Within an ML model of the study of adsorption in HSE06 (starting from r2SCAN's structures), ScNb2C(1 0 0) (space group Cmmm, #65) is found to have an O adsorption energy (HSE06) of -3.3 eV. the AlGaAs2(110)/diiridium phosphide interface was studied in ML-DFT-r2SCAN, where its energy per unit interface area equals 0.8 J/m2.